Machine-learning estimates, not calculations

When diffusion of interstitial C in diamond-cubic Ge (Fd-3m, No. 227) (2- charge state) is calculated with ML-predicted hybrid DFT (HSE06), the migration barrier is 0.76 eV. When diffusion of interstitial As in bulk 2H-WSe2 (P6_3/mmc, No. 194) (1- charge state) is calculated with ML-DFT (r2SCAN), the migration barrier is 1.18 eV. When Ti on Ga's site next to interstitial Cl in beta-Ga2O3 (C2/m) is calculated with surrogate hybrid DFT (HSE06), the pairing energy (positive if bound) for Fermi level at the host's own trapped hole's level is -0.21 eV. We ran estimated hybrid DFT (HSE06) on Y_Mo-Ni_i in 2H-MoS2 and found that its pairing energy (positive if bound) for neutral pair from neutral constituents is 1.5 eV. When Ga_Al-Ta_Al in θ-Al2O3 is calculated with ML-hybrid DFT (HSE06) (remark: shallow levels aren't counted), the donor ionization energy (0/+) is 1.64 eV. When Si on N's site next to a vacancy of Ga in wurtzite GaN (P63mc) is calculated with surrogate hybrid DFT (HSE06) (remark: shallow levels aren't counted), the (2-/0) thermodynamic transition level above the valence band edge is 2.44 eV. When Ge_Si-Be_i in zircon-type HfSiO4 is calculated with estimated hybrid DFT (HSE06), the pairing energy (positive if bound) for Ge_Si^{2-} + Be_i^{0} ⇌ (Ge_Si-Be_i)^{2-} is 1.01 eV. We ran ML-hybrid DFT (HSE06) on F on O's site next to S on O's site in tetragonal SrTiO3 (I4/mcm) (remark: shallow levels aren't counted) and found that its (+/3+) thermodynamic transition level above the valence band edge is 1.5 eV.